Properties predicted by machine learning for possibly hypothetical materials (not simulated directly):

germanium(IV) sulfide (space group R-3), Ge–S antisite pair, charge: 0
functional: ML-r2SCAN+rVV10
formation energy of a pair of neighbouring anti-site defects: 3.16 eV

InSe (space group Fm-3m), In and Se on each other's sites, charge: 0
functional: ML-r2SCAN+rVV10
formation energy of a pair of neighbouring anti-site defects: 1.88 eV

bismuth manganese vanadium oxide (BiMnVO5) (space group P-1), Mn–V antisite pair, charge: 0
functional: ML-DFT-r2SCAN
formation energy of a pair of neighbouring anti-site defects: 2.04 eV

Er2ScGa8BPd (space group Imm2), Sc and Pd on each other's sites, charge: 0
functional: ML-DFT-r2SCAN
formation energy of a pair of neighbouring anti-site defects: 1.87 eV

manganese cobalt silicide (Mn3Co20Si6) (space group Fm-3m), Co–Mn antisite pair, charge: 0
functional: ML-DFT-r2SCAN
formation energy of a pair of neighbouring anti-site defects: -0.06 eV

GeSe (space group Pnma), Se and Ge on each other's sites, charge: 0
functional: ML-r2SCAN+rVV10
formation energy of a pair of neighbouring anti-site defects: 2.98 eV

Mn3Al intermetallic (space group Fm-3m), Al–Mn antisite pair, charge: 0
functional: ML-DFT-r2SCAN
formation energy of a pair of neighbouring anti-site defects: -0.02 eV

Ca3SbP (space group Pnma), P–Ca antisite pair, charge: 0
functional: ML-r2SCAN+rVV10
formation energy of a pair of neighbouring anti-site defects: 5.69 eV

strontium yttrium nickel oxide (Sr2YNiO6) (space group P2_1/c), Sr–Y antisite pair, charge: 0
functional: ML-DFT-r2SCAN
formation energy of a pair of neighbouring anti-site defects: 1.33 eV

HgAuTe5 (space group R3m), Te and Au on each other's sites, charge: 0
functional: ML-DFT-r2SCAN
formation energy of a pair of neighbouring anti-site defects: 0.48 eV

rhodium nickel silicide (RhNiSi) (space group Pnma), Rh–Ni antisite pair, charge: 0
functional: ML-DFT-r2SCAN
formation energy of a pair of neighbouring anti-site defects: 0.39 eV

Ce3Tl15Bi2F30 (space group I-4m2), Tl and Ce on each other's sites, charge: 0
functional: ML-r2SCAN+U
formation energy of a pair of neighbouring anti-site defects: 0.96 eV